Estimates, from a fitted model

For each compound: ML-estimated band gap E_g [electronvolts]; ML-estimated Debye temperature [K]
K₂As₃CuSe₆ 1.44, 176
Cu₀.₈₅Cd₀.₁₅BiClO₂ 1.79, 231
As4CsNdO12 4.50, 335
Li₂MgSnS₄ (I4̄2m, no. 121) 3.17, 318
InS₀.₉Te₀.₁ 1.63, 205
K₂ZrTe₃ 1.21, 150
MgScCuAs3 0.47, 296
AgHg2ScS4 1.76, 177